crystal; theory; remark; work of separation W_sep [J/m²]
Hf(0001)/wolframite-structured ZnWO4(010); ML-r²SCAN+rVV10; this method failed a lab check; 2.74
Cu3Au(111)/SiO2(0001) (quartz type); ML-r²SCAN+rVV10; this method failed a lab check; 0.32
Sb(0001)/spinel-structured MgGa2O4(001); ML-r²SCAN+rVV10; this method failed a lab check; 0.36
Ag(001) on ZnGa2O4(001) (spinel structure); ML-r²SCAN+rVV10; this method failed a lab check; 0.99
RuAl(110)/Sc-terminated aluminium diboride-structured ScB2(0001); ML-r²SCAN+rVV10; this method failed a lab check; 4.05
Ce(111) on N-ended Ta2N(11−21) (ε-Fe2N structure); ML-r²SCAN+rVV10; this method failed a lab check; 3.07
Ag(001) on Co-ended CoSi(111) (FeSi structure); ML-r²SCAN+rVV10; this method failed a lab check; 2.27
Ag(001) on GeO2(101) (rutile structure); ML-r²SCAN+rVV10; this method failed a lab check; 1.17